Estimates, from a fitted model

Columns: ML-estimated resistivity [μΩ-cm]; ML-estimated melting temperature [K]; ML-estimated Debye temperature [K]; ML-estimated highest optical phonon frequency [cm⁻¹]
TbNi2O2C 56 1633 402 1000
Yb3CuC 83 1061 201 360
Sr3Si4 113 1441 331 410